Values estimated by a neural network for possibly hypothetical materials:

Calculations on Pd6Ga2O9 (F222) with ML-r²SCAN (remark: without LO-TO splitting) yield a highest zone-center phonon of 661 cm⁻¹.
Calculations on AlGa5Ni3Rh2 (P4132) with ML-r²SCAN (remark: without LO-TO splitting) yield a highest zone-center phonon of 319 cm⁻¹.
Calculations on TlCrGeSeS3 (P21/m) with ML-r2SCANh (remark: without LO-TO splitting) yield a highest zone-center phonon of 389 cm⁻¹.
With ML-r2SCAN+U, we obtain for Na2FeGaO4 (Pna21) (remark: without LO-TO splitting) a highest zone-center phonon of 758 cm⁻¹.
Calculations on Cu2ZnSnSe4 (I-42m) with ML-r²SCAN (remark: without LO-TO splitting) yield a highest zone-center phonon of 230 cm⁻¹.
With ML-r²SCAN, we obtain for C7H13N5 (P21) (remark: without LO-TO splitting) a highest zone-center phonon of 3346 cm⁻¹.
With ML-r²SCAN, we obtain for SrCa3Ge2 (Pmc21) (remark: without LO-TO splitting) a highest zone-center phonon of 215 cm⁻¹.
Calculations on Sr2InRuO6 (Fm-3m) with ML-r²SCAN (remark: without LO-TO splitting) yield a highest zone-center phonon of 799 cm⁻¹.
With ML-r2SCANh, we obtain for K2Zn4W4SiO16F6 (C2/m) (remark: without LO-TO splitting) a highest zone-center phonon of 1031 cm⁻¹.
With ML-r²SCAN, we obtain for AgRh2 (Immm) (remark: without LO-TO splitting) a highest zone-center phonon of 222 cm⁻¹.
Calculations on GdCrOSe2 (C2/m) with ML-r²SCAN (remark: without LO-TO splitting) yield a highest zone-center phonon of 510 cm⁻¹.
Calculations on FrNb3Cu2O10 (P212121) with ML-r2SCAN+rVV10 (remark: without LO-TO splitting) yield a highest zone-center phonon of 894 cm⁻¹.
With ML-r2SCAN+rVV10, we obtain for Pb2HfO3S (Immm) (remark: without LO-TO splitting) a highest zone-center phonon of 654 cm⁻¹.
Calculations on Cs13EuMg3Bi6Cl39 (Imma) with ML-r2SCAN+rVV10 (remark: without LO-TO splitting) yield a highest zone-center phonon of 325 cm⁻¹.
With ML-r²SCAN, we obtain for Mg2MnAlInHg2Te8 (P1) (remark: without LO-TO splitting) a highest zone-center phonon of 299 cm⁻¹.
With ML-r²SCAN, we obtain for EuRhF6 (R-3) (remark: without LO-TO splitting) a highest zone-center phonon of 557 cm⁻¹.
With ML-r²SCAN, we obtain for AcAlO3 (Pm-3m) (remark: without LO-TO splitting) a highest zone-center phonon of 593 cm⁻¹.
With ML-r²SCAN, we obtain for K2Ca2WO6 (C2/m) (remark: without LO-TO splitting) a highest zone-center phonon of 728 cm⁻¹.
Calculations on Bi4CdO9 (P2/c) with ML-GGA-PBEsol (remark: without LO-TO splitting) yield a highest zone-center phonon of 626 cm⁻¹.
Calculations on CsLa3O5 (P212121) with ML-r²SCAN (remark: without LO-TO splitting) yield a highest zone-center phonon of 567 cm⁻¹.
Calculations on LiIr2O6 (Pnma) with ML-r²SCAN (remark: without LO-TO splitting) yield a highest zone-center phonon of 748 cm⁻¹.
Calculations on KYMg4Se6 (P-1) with ML-r²SCAN (remark: without LO-TO splitting) yield a highest zone-center phonon of 319 cm⁻¹.
Calculations on CaRbInF6 (P42nm) with ML-r²SCAN (remark: without LO-TO splitting) yield a highest zone-center phonon of 536 cm⁻¹.
With ML-HSE, we obtain for Na3AuO2 (P42/mnm) (remark: without LO-TO splitting) a highest zone-center phonon of 642 cm⁻¹.
Calculations on La3CS2 (Cm) with ML-r²SCAN (remark: without LO-TO splitting) yield a highest zone-center phonon of 375 cm⁻¹.
With ML-r²SCAN, we obtain for Ba7CaCu16O16 (I-42m) (remark: without LO-TO splitting) a highest zone-center phonon of 662 cm⁻¹.
Calculations on Cu2GeTe3 (copper germanium telluride) (Cc) with ML-r2SCAN+rVV10 (remark: without LO-TO splitting) yield a highest zone-center phonon of 226 cm⁻¹.
Calculations on TiP (titanium monophosphide) (I41md) with ML-r²SCAN (remark: without LO-TO splitting) yield a highest zone-center phonon of 408 cm⁻¹.
Calculations on TlSbO3 (I422) with ML-r2SCAN+U (remark: without LO-TO splitting) yield a highest zone-center phonon of 739 cm⁻¹.
Calculations on ZnCoTe3O8 (C2) with ML-r2SCAN+U (remark: without LO-TO splitting) yield a highest zone-center phonon of 778 cm⁻¹.
Calculations on SrPtN (P-6m2) with ML-r2SCAN+rVV10 (remark: without LO-TO splitting) yield a highest zone-center phonon of 786 cm⁻¹.
Calculations on MgV4Ni7GeO22 (P1) with ML-r2SCAN+U (remark: without LO-TO splitting) yield a highest zone-center phonon of 925 cm⁻¹.